# Properties predicted by machine learning for possibly hypothetical materials

Task: estimate the ML-r²SCAN result for a dilute In impurity in Zr (zirconium) [P6/mmm, #191].
Answer: enthalpy of solution from the pure element -0.85 eV